Estimates, from a fitted model

Columns: ML-estimated band-gap energy [eV]; ML-estimated ΔH_f [eV per atom]; ML-estimated highest phonon frequency [wavenumbers]
SmSbS4 [P-1] 1.8, -1.1, 391
Cu₁.₉₅Zn₁.₁Ge₀.₉₆Te₃.₆₈O₀.₃₂ 0.76, -0.31, 336
La0.2Pr1.8Si2O7 6.4, -3.6, 1010
CsSmP₂S₇ 3.0, -1.1, 595
Ca₂NiOs₀.₇₅Co₀.₂₅O₆ 0.52, -2.2, 721
Ga₀.₂₂Sb₁.₇₈Te₀.₃ 0.42, -0.10, 169
Na0.96Ti1.24Rh0.76O4 1.8, -2.4, 757
Sr₂YCu₅S₆ 2.1, -1.3, 330
Na₃GaAs₂ 1.1, -0.54, 271
CsAu₀.₀₆Bi₀.₉₄O₂ [C2/c, monoclinic] 2.4, -1.4, 615
Sn(LaTe2)2 0.45, -1.3, 142
KH₂(BrO₃)₃ 5.2, -0.44, 1399
FeSnS3 1.1, -0.54, 362
Cs₂W₂O₇ (cesium ditungstate) 3.7, -2.3, 963
KBiSe1.92S0.08 0.9, -0.78, 184
SrScBO₄ 5.9, -3.4, 1381
AgHg₂InTe₃.₉₅S₀.₀₅ 0.21, -0.23, 200
Cu₁.₈Ni₀.₂O 2.4, -0.65, 616
MgCsSb 1.0, -0.69, 252
Se2Os0.95Ru0.05 1.2, -0.43, 300
WS₃ (tungsten trisulfide) 1.6, -0.53, 524
Sr₃Ga₂As₄ [Pnnm, orthorhombic] 1.1, -1.0, 252
Cs₀.₂₅K₀.₇₅Sb 0.76, -0.45, 187
CeSeF 2.1, -3.2, 286